Estimated by a model fitted to DFT

Within ML-r2SCAN+rVV10, bcc Ra(110) with a fcc Rh(110) overlayer is found to have an ideal work of separation (W_sep) of 2.7 J/m².